Surrogate-model predictions

Task: estimate the ML-r2SCAN+rVV10 result for α-Pt2Si(101) covered by hexagonal LiPd(10-10).
Answer: work of separation per unit area 2.85 J/m²

Q: What does ML-r2SCAN+rVV10 give for antifluorite Na2O(111) covered by rhombohedral RbDyS2(11-20)?
A: The work of separation per unit area is 0.56 J/m².

Task: estimate the ML-r2SCAN+rVV10 result for P3121 GaPO4(0001) on Pnma Sr2Si(010).
Answer: work of separation per unit area 2.73 J/m²

Q: What does ML-r2SCAN+rVV10 give for Fm-3m LaSe(100) on Pmmn TaNi3(010)?
A: The work of separation per unit area is 2.93 J/m².

Q: What does ML-r2SCAN+rVV10 give for Pm-3m CoAl(111) on P6/mmm YCu5(10-10)?
A: The work of separation per unit area is 3.47 J/m².

Q: What does ML-r2SCAN+rVV10 give for hexagonal Nb2GaC(0001) covered by B2 TiRe(100)?
A: The work of separation per unit area is 5.63 J/m².

Task: estimate the ML-r2SCAN+rVV10 result for B-ended TaB2(0001) (aluminium diboride structure) covered by Pd(001) (remark: this method has passed no lab check, and failed one on pairs that react).
Answer: interface separation energy 4.03 J/m²

Task: estimate the ML-r2SCAN+rVV10 result for half-Heusler ZrCoBi(110) covered by face-centered cubic Ag(100) (remark: this method failed a lab check: work of separation).
Answer: work of separation per unit area 1.92 J/m²

Task: estimate the ML-r2SCAN+rVV10 result for trigonal PtS2(0001) covered by WC-type MoP(10-11) (remark: this method failed a lab check: work of separation).
Answer: work of separation per unit area 1.54 J/m²

Q: What does ML-r2SCAN+rVV10 give for P4/mmm FePt(101) on Im-3m Nb(110)?
A: The work of separation per unit area is 4.61 J/m².

Task: estimate the ML-r2SCAN+rVV10 result for tetragonal CoPt(001) covered by monoclinic CoGe(100).
Answer: work of separation per unit area 3.54 J/m²

Task: estimate the ML-r2SCAN+rVV10 result for NbSi2(11−21) (C40 structure) covered by Cu(111) (remark: this method has passed no lab check, and failed one on pairs that react).
Answer: interface separation energy 3.39 J/m²

Q: What does ML-r2SCAN+rVV10 give for Si-ended Mo3Si(110) (A15 structure) covered by Ag(001) (remark: this method has passed no lab check, and failed one on pairs that react)?
A: The interface separation energy is 2.15 J/m².

Task: estimate the ML-r2SCAN+rVV10 result for Pd(111) on YVO4(110) (zircon structure) (remark: this method failed a lab check: a work of adhesion's change between two substrates).
Answer: interface separation energy 0.89 J/m²

Task: estimate the ML-r2SCAN+rVV10 result for TiSi2-type RuAl2(001) covered by α-Ta(110) (remark: this method failed a lab check: work of separation).
Answer: work of separation per unit area 4.29 J/m²

Q: What does ML-r2SCAN+rVV10 give for cubic Yb(111) covered by anti-ThCr2Si2-type La2BiO2(103)?
A: The work of separation per unit area is 1.37 J/m².

Task: estimate the ML-r2SCAN+rVV10 result for D8m V5Si3(101) covered by hexagonal TaB2(0001).
Answer: work of separation per unit area 5.02 J/m²

Task: estimate the ML-r2SCAN+rVV10 result for IrSi(011) (MnP structure) covered by Ni(001) (remark: this method has passed no lab check, and failed one on pairs that react).
Answer: interface separation energy 3.76 J/m²

Task: estimate the ML-r2SCAN+rVV10 result for orthorhombic LaScO3(100) covered by α-Al(100) (remark: this method failed a lab check: work of separation).
Answer: work of separation per unit area 1.28 J/m²

Q: What does ML-r2SCAN+rVV10 give for I4/mcm Mo2B(211) on P63/mcm Hf5Si3(10-10)?
A: The work of separation per unit area is 4.52 J/m².

Task: estimate the ML-r2SCAN+rVV10 result for orthorhombic Gd3NbO7(100) covered by cubic GeTe(110).
Answer: work of separation per unit area 0.84 J/m²

Q: What does ML-r2SCAN+rVV10 give for tetragonal Rb2HgO2(001) covered by monoclinic Ni3Sn4(001) (remark: this method failed a lab check: work of separation)?
A: The work of separation per unit area is 0.3 J/m².

Task: estimate the ML-r2SCAN+rVV10 result for R-3m B6As(10-11) on Pnma LaLuO3(001).
Answer: work of separation per unit area 2.13 J/m²

Task: estimate the ML-r2SCAN+rVV10 result for hexagonal BeO(11-20) covered by tetragonal Mo3B2(110) (remark: this method failed a lab check: work of separation).
Answer: work of separation per unit area 1.47 J/m²

Task: estimate the ML-r2SCAN+rVV10 result for cubic ZnGa2O4(110) covered by cubic MgRh2O4(110).
Answer: work of separation per unit area 3.01 J/m²

Q: What does ML-r2SCAN+rVV10 give for B27-TiB(001) covered by bcc Ra(110)?
A: The work of separation per unit area is 1.65 J/m².

Q: What does ML-r2SCAN+rVV10 give for rhombohedral PdCoO2(0001) covered by hexagonal Zr3Al3C5(0001)?
A: The work of separation per unit area is 5.45 J/m².

Task: estimate the ML-r2SCAN+rVV10 result for tetragonal Ba2ZrO4(001) covered by monoclinic BiS2(10-1).
Answer: work of separation per unit area 0.86 J/m²

Task: estimate the ML-r2SCAN+rVV10 result for monoclinic Nb2O5(100) covered by cubic BeS(110).
Answer: work of separation per unit area 1.2 J/m²

Q: What does ML-r2SCAN+rVV10 give for fcc Rh(111) covered by pyrite-type PdSb2(111)?
A: The work of separation per unit area is 2.87 J/m².

Q: What does ML-r2SCAN+rVV10 give for B2 YAg(100) covered by α-W(110)?
A: The work of separation per unit area is 3.45 J/m².

Task: estimate the ML-r2SCAN+rVV10 result for tetragonal AgLaOS(001) covered by orthorhombic Ag2BaSnS4(010).
Answer: work of separation per unit area 0.68 J/m²